Throughout this document, values are a machine-learned model's estimates of what the named functional would produce, not calculations or measurements. Some random noise has been added.

Here the association energy for neutral pair from neutral constituents (energy cost of separating the pair) for an interstitial aluminum atom paired with an interstitial copper atom in zinc blende Si0.5Ge0.5 (an ordered alloy) is given by ML-hybrid DFT (HSE06) as 0.55 eV.
The ML-DFT (r2SCAN) value of the segregation energy (final minus initial energy as the dopant leaves the semiconductor interior for the best interface site) for a substitutional Sn atom at the plane of contact between Ho₀.₇Si₀.₃O₁.₄₁N₀.₁₆ and Ge(100) (remark: an idealized interface; a learned potential made the glass) is -0.1 eV.
With the ML-DFT (r2SCAN) functional, the interface segregation energy (referenced to the dopant inside the semiconductor, negative if the best interface site attracts it) for S occupying one Ge site at an interface site in the NiSi/Ge(110) stack (remark: an idealized interface) works out to -2.6 eV.
The minimum segregation energy (interface minus semiconductor interior, at the most favourable site) obtained with ML-DFT (r2SCAN) for an interface between RhSn and Si(111) containing interstitial Hf (remark: an idealized interface) is -3.5 eV.
The association energy for neutral pair from neutral constituents (positive means attraction) that ML-hybrid DFT (HSE06) assigns to the Cr(Si)-Cd(Si) associate in zinc blende Si0.5Ge0.5 (an ordered alloy) is about 0.1 eV.
For reference, the ML-hybrid DFT (HSE06) binding energy (positive if they attract) (between neutral defects) for the zirconium-gallium pair (Zr_Ge–Ga_Ge) in zincblende SiGe (ordered alloy phase) is about 0.2 eV.
The ML-hybrid DFT (HSE06) value of the E_bind for neutral pair from neutral constituents (isolated defects minus complex) for Pt incorporated on the Ge sublattice next to In incorporated on the Si sublattice in zinc-blende GeSi (modeled as an ordered alloy) is about 0.13 eV.
For reference, the ML-hybrid DFT (HSE06) binding energy (positive if they attract) (between neutral defects) for the Pd_Si-Ca_Ge associate in zinc blende SiGe (alloy in an ordered configuration) is about 1.9 eV.
Entry for Pd(111) on corundum-type In₂O₃(112̄0) with 0.29 ML of C where the two meet (remark: not checked against measurements): ML-DFT (r2SCAN) work of separation = 1.2 J m⁻².
What does ML-r2SCAN+rVV10 give for the relaxed separation work of the Sb(0001)/Zr-terminated ZrB₂(0001) junction incorporating Cr at a coverage of 1.57 ML (remark: this method has passed no lab check, and failed one on pairs that react)? 3.2 J m⁻².
